Learned estimates of DFT results for known or invented materials

We ran ML-r2SCAN on MgAl4O7 (space group Pmn21) and found that its predicted direct gap E_g,dir with spin-orbit coupling included is 4.92 eV. When orthorhombic Pb2B5O9Br (space group Pnn2) is calculated with ML-r2SCAN, the predicted direct gap E_g,dir with spin-orbit coupling included is 3.67 eV. When rhombohedral Tl2CuZnScTe4 (space group R3m) is calculated with ML-r2SCAN, the predicted direct gap E_g,dir with spin-orbit coupling included is 0.66 eV. We ran ML-r2SCAN on orthorhombic Ba12Zr9W2O36 (space group Cmmm) and found that its predicted direct gap E_g,dir with spin-orbit coupling included is 2.90 eV. When orthorhombic Ca2ZnSnS5 (space group Cmc2_1) is calculated with ML-r2SCAN, the predicted direct gap E_g,dir with spin-orbit coupling included is 0.98 eV. When trigonal K2SeO3 (space group P-3m1) is calculated with ML-HSE06, the predicted direct gap E_g,dir with spin-orbit coupling included is 5.88 eV. When FrNaTeCl6 (space group P312) is calculated with ML-r2SCAN+rVV10, the predicted direct gap E_g,dir with spin-orbit coupling included is 2.92 eV. We ran ML-HSE06 on tetragonal Cs2Sr2BiN (space group P4mm) and found that its predicted direct gap E_g,dir with spin-orbit coupling included is 0.83 eV. When rhombohedral CsK2Ag3P2 (space group R-3m) is calculated with ML-HSE06, the predicted direct gap E_g,dir with spin-orbit coupling included is 1.64 eV. When monoclinic PbZnGeS5 (space group C2/c) is calculated with ML-r2SCAN, the predicted direct gap E_g,dir with spin-orbit coupling included is 1.01 eV. We ran ML-HSE06 on triclinic ordered MgTe0.25S0.75 (space group P1) and found that its predicted direct gap E_g,dir with spin-orbit coupling included is 3.36 eV. We ran ML-HSE06 on monoclinic C8H14ClNO (space group P2_1) and found that its predicted direct gap E_g,dir with spin-orbit coupling included is 5.17 eV. When orthorhombic Rb4I3F (space group Immm) is calculated with ML-r2SCAN+rVV10, the predicted direct gap E_g,dir with spin-orbit coupling included is 4.01 eV. We ran ML-HSE06 on tetragonal K3Ca2I2Cl5 (space group I4/mmm) and found that its predicted direct gap E_g,dir with spin-orbit coupling included is 5.16 eV. We ran ML-HSE06 on orthorhombic AgBF4 (space group Pnma) and found that its predicted direct gap E_g,dir with spin-orbit coupling included is 5.33 eV. When cubic Na4B3Si3O12I (space group P-43n) is calculated with ML-HSE06, the predicted direct gap E_g,dir with spin-orbit coupling included is 6.11 eV.